As1 La1 S4 (space group I4_1/acd, #142) was studied in ML-r2SCAN meta-GGA (remark: without LO-TO splitting), where its highest optical phonon frequency at Γ equals 444 cm-1.
Within ML-r2SCAN meta-GGA, the P impurity in Pt at T = 400 K is found to have a ΔG_seg at grain boundaries of -1.5 eV.
a-Si0.8La0.2O1.38N0.35 on top of Si was studied in ML-r2SCAN with hybrid band edges (remark: a learned potential made the glass; this method failed a lab check), where its ΔEc (Si0.8La0.2O1.38N0.35 relative to Si) equals 2.3 eV.
Within ML-r2SCAN+rVV10 with HSE06 band edges, monoclinic Cu2SiSe3(010) on cubic BeSe(111)A is found to have a ΔEv (Cu2SiSe3 relative to BeSe) of 1.0 eV.
a-La0.5Si0.5O1.07N0.46 on top of GaN was studied in ML-r2SCAN with hybrid band edges (remark: a learned potential made the glass; this method failed a lab check), where its ΔEc (La0.5Si0.5O1.07N0.46 relative to GaN) equals 2.0 eV.
rhombohedral LaCuO2(01-12) on triclinic Mg2V2O7(001) was studied in ML-r2SCAN+rVV10 with HSE06 band edges, where its ΔEv (LaCuO2 relative to Mg2V2O7) equals 2.1 eV.
Al-Si-O-N glass (cation ratio Al:Si = 54:46, N/(N+O) = 0.15) was studied in ML-r2SCAN+rVV10 (remark: a learned potential made the glass), where its elastic modulus equals 129 GPa.
ZrZn2Bi2 (space group P4/mbm) was studied in ML-r2SCAN meta-GGA, where its shear modulus G equals 21 GPa.
Within ML-r2SCAN with HSE06 band edges, the ScPd3/InGaP2(001) interface (remark: this method failed a lab check) is found to have a φBn of 0.7 eV.
Within ML-r2SCAN with hybrid band edges, amorphous Zr0.6Ti0.4O2 on 4H-SiC (remark: a learned potential made the glass; this method failed a lab check) is found to have a ΔEc (Zr0.6Ti0.4O2 relative to 4H-SiC) of -0.1 eV.
Ta4Mn9Co3Ag3 (space group Pmn21) was studied in ML-r2SCAN meta-GGA, where its plasma frequency ωp equals 1.8 eV.
Within ML-HSE06 hybrid DFT, C on O's site in CuScO2 (space group R-3m) (remark: further charges may be stable) is found to have an acceptor level (−/0) above Ev of 1.7 eV.
A neutral nitrogen vacancy defect in Mn4 N5 Zr1 (space group R-3m, #166) (N-rich growth conditions) was studied in ML-r2SCAN meta-GGA, where its E_f equals 0.6 eV.
I6 Li1 Lu1 Rb2 (space group Fm-3m, #225) was studied in ML-r2SCAN+rVV10, where its average electron effective mass equals 1.0 m_0.
Within ML-r2SCAN+rVV10 with HSE06 band edges, monolayer WSSe (S side down) on Pd(110) (remark: this method failed a lab check) is found to have a φBn of 0.9 eV.
Ga1 Na6 Ti1 (space group I4/mmm, #139) was studied in ML-r2SCAN meta-GGA, where its ΔEf equals 0.1 eV per atom.
Sb1 Sc2 Te1 (0001) (space group P-6m2, #187) was studied in ML-r2SCAN+rVV10, where its surface energy γ equals 1.1 J/m2.
Within ML-r2SCAN meta-GGA, Mn1 Sc1 V6 (21-37) (space group R-3m, #166) is found to have a surface energy γ of 2.1 J/m2.
monoclinic CuNbO3(110)/cubic Cu3NbSe4(100) was studied in ML-r2SCAN+rVV10 (remark: this method failed a lab check), where its separation work equals 0.7 J/m2.
Within ML-r2SCAN meta-GGA, paired Ir-on-Ca and Ca-on-Ir antisites in Ca2 Ir1 Zr1 (space group P-3m1, #164) (charge: 0) is found to have a close anti-site pair energy of 3.8 eV.
Within ML-r2SCANh, Be1 N1 Sb1 Th1 (space group P4/nmm, #129) (remark: without LO-TO splitting) is found to have a highest optical phonon frequency at Γ of 661 cm-1.
Within ML-r2SCAN meta-GGA, Hf1 Mg2 Zr9 (space group P4/mmm, #123) is found to have a plasma frequency ωp of 2.7 eV.
Within ML-r2SCAN meta-GGA, C4 U1 Zr3 (space group P2/c, #13) is found to have an electron-phonon resistivity at 300 K of 39 μΩ-cm.
Within ML-HSE06 hybrid DFT, AlSiScOx glass (Al:Si:Sc = 82:15:3) (remark: a learned potential made the glass) is found to have an estimated band gap (tail states included) of 5.4 eV.
a film of TiAl(101) on MoN-ended MoN(11−20) was studied in ML-r2SCAN+rVV10 (remark: this method failed a lab check), where its ideal work of separation (W_sep) equals 4.1 J/m2.
Ta on W's site in SrWO4 (space group I41/a) was studied in ML-r2SCAN with HSE06 band edges (remark: further charges may be stable), where its acceptor level (−/0) above Ev equals 1.7 eV.
Within ML-r2SCAN meta-GGA, a neutral nitrogen vacancy defect in N3 Si4 Zr9 (space group P6_3/mmc, #194) (N-rich growth conditions) is found to have an E_f of 3.9 eV.
Within ML-r2SCAN meta-GGA, ZnTa3Al (space group P4/mmm) is found to have a shear modulus G of 74 GPa.
Within ML-r2SCAN meta-GGA, Rh1 Sn2 Zr1 (001) (space group Cmcm, #63) is found to have a ΔE_CO* (r2SCAN) of -1.5 eV.
Au3 Ga3 Hf3 Pd6 W1 (space group R-3, #148) was studied in ML-DFT (PBEsol), where its shear modulus G equals 43 GPa.
SnO(NO3)2 (space group C2/c) was studied in ML-r2SCAN+U+rVV10, where its estimated energy gap equals 3.5 eV.
Within ML-r2SCAN meta-GGA, Ag3 Au4 (11-20) (space group R-3, #148) is found to have a work function φ of 4.7 eV.